Surrogate-model predictions

Q: What does estimated HSE06 give for one O atom in place of a host C atom adjacent to Zr substituting for C in C (Fd-3m) (remark: shallow levels aren't counted)?
A: The transition level for +2/+1 relative to the VBM is 0.37 eV.

Task: estimate the surrogate HSE06 result for a single Mg atom replacing Al and Re occupying one Al site side by side in 2H-AlN (remark: shallow levels aren't counted).
Answer: -1/-2 ionization level above the VBM 5.12 eV

Q: What does estimated HSE06 give for Al on Si's site next to Au on Si's site in diamond cubic Si (remark: shallow levels aren't counted)?
A: The (0/-1) level measured from the valence band maximum is 0.61 eV.

Q: What does ML-estimated HSE06 give for substitutional Ga on the O site as a nearest neighbour of Y at a site normally held by Al in corundum (Al2O3)?
A: The complex binding energy for total charge +5 is 0.84 eV.

Task: estimate the ML-estimated HSE06 result for the first-neighbour pair formed by one Fe atom in an interstitial position and the La_Hf substitutional defect in monoclinic HfO2.
Answer: binding energy (attraction positive) for La_Hf(-1) + Fe_i(-1) → La_Hf–Fe_i(-2) 0.19 eV

Q: What does ML-predicted HSE06 give for a Be atom occupying a Zr site next to a Cl atom at an interstitial site in monoclinic ZrO2 (P21/c)?
A: The neutral binding energy is 2.99 eV.

Task: estimate the estimated HSE06 result for Nb on Ti's site next to interstitial Cr in anatase TiO2 (I41/amd) (remark: shallow levels aren't counted).
Answer: location of ε(+7/+5) above the valence band edge 1.03 eV

Q: What does ML-estimated HSE06 give for mobile interstitial Ta with charge +1 in Ga2O3 (C2/m) (β-phase)?
A: The migration barrier is 1.3 eV.

Q: What does ML-estimated HSE06 give for the Be interstitial directly beside Cr at an interstitial site in 4H-SiC (remark: shallow levels aren't counted)?
A: The +2/+1 ionization level above the VBM is 1.49 eV.

Task: estimate the surrogate HSE06 result for the Ga vacancy beside Ca substituting for In in crystalline InGaZnO4, with Ga and Zn ordered in rows.
Answer: binding energy in the neutral charge state 0.98 eV

Q: What does estimated HSE06 give for the F_O-Ta_In pair in bixbyite In2O3?
A: The charge-neutral pair binding energy is -0.84 eV.

Q: What does ML-HSE06 give for a nearest-neighbor pair of a Ta_Hf substitution and a B atom occupying a Hf site in HfZrO4 (Pc) (an ordered alloy)?
A: The binding energy (positive if they attract) (B_Hf(0) + Ta_Hf(+1) → B_Hf–Ta_Hf(+1)) is 0.31 eV.

Task: estimate the surrogate HSE06 result for Te in place of one O atom paired with a vacancy on the O site in α-quartz SiO2.
Answer: binding energy of the pair in charge state -1 1.49 eV

Task: estimate the ML-predicted HSE06 result for the La_Hf-W_Si pair in hafnon (HfSiO4) (remark: shallow levels aren't counted).
Answer: 0/-1 level relative to the VBM 4.46 eV